Machine-learning estimates, not calculations

Task: estimate the estimated HSE06 result for Ag on W's site next to Ca on W's site in 2H-WSe2.
Answer: complex binding energy for total charge -3 0.24 eV

Task: estimate the surrogate HSE06 result for the complex formed by an interstitial vanadium atom and a beryllium-for-indium substitution in zincblende InP.
Answer: E$_{b}$ (positive means attraction) for (Be$_\text{In}$–vanadium$_\text{i}$)$^{+2}$ from Be$_\text{In}^{-1}$ + vanadium$_\text{i}^{+3}$ 1.45 eV

Task: estimate the ML-estimated HSE06 result for the Be_Ga-Y_Ga complex in crystalline InGaZnO4, with Ga and Zn ordered in rows (remark: shallow levels aren't counted).
Answer: 0/-1 thermodynamic level (from VBM) 0.9 eV

Q: What does ML-HSE06 give for I in place of one Ge atom next to O substituting for Ge in germanium?
A: The binding energy, neutral complex from neutral partners is 2.64 eV.